Estimated by a model fitted to DFT

estimated r2SCAN+rVV10 predicts that I-4m2 KGa<sub>3</sub>(112) on P6<sub>3</sub>/mmc SrAgP(10-10) has a W<sub>sep</sub> of 1.12 J m-2.
estimated r2SCAN+rVV10 predicts that Pbcn Mo<sub>2</sub>C(111) on I4/m Zr<sub>5</sub>Te<sub>4</sub>(110) has a W<sub>sep</sub> of 2.26 J m-2.
estimated r2SCAN+rVV10 predicts that Pm-3m TmIn<sub>3</sub>(111) on P6<sub>3</sub>/mmc Ru(0001) has a W<sub>sep</sub> of 3.27 J m-2.
estimated r2SCAN+rVV10 predicts that Fm-3m HgPo(100) on Fd-3m TiW(110) [bcc (110)] has a W<sub>sep</sub> of 2.61 J m-2.
estimated r2SCAN+rVV10 predicts that P-3m1 Nd<sub>2</sub>O<sub>2</sub>Se(0001) on P4/nmm Bi<sub>2</sub>OS<sub>2</sub>(001) has a W<sub>sep</sub> of 0.5 J m-2.
estimated r2SCAN+rVV10 predicts that Pm-3m SrTiO<sub>3</sub>(110) on P2<sub>1</sub>/c Ca<sub>3</sub>WO<sub>6</sub>(001) has a W<sub>sep</sub> of 1.63 J m-2.
estimated r2SCAN+rVV10 gives Pt3Sn(111) on Sr-ended SrSnO3(010) (orthorhombic perovskite structure) (remark: this method failed a lab check: a work of adhesion's change between two substrates) a W<sub>sep</sub> of 1.23 J m-2.
estimated r2SCAN+rVV10 predicts that Pnma YScO<sub>3</sub>(100) on Pnma NaMgF<sub>3</sub>(001) has a W<sub>sep</sub> of 2.15 J m-2.